Surrogate-model predictions:

rhombohedral GaRu3Sr2 (R-3m) | ML-r2SCAN | formation energy from the elements: 0.0 eV/atom
triclinic C15H11NO (P-1) | ML-r2SCAN+rVV10 | formation energy from the elements: 0.0 eV/atom
Ba2NiRuO6 (Fm-3m) | ML-r2SCAN+U+rVV10 | formation energy from the elements: -2.1 eV/atom
IrSrP3 (C2/m) | ML-r2SCAN+rVV10 | formation energy from the elements: -0.8 eV/atom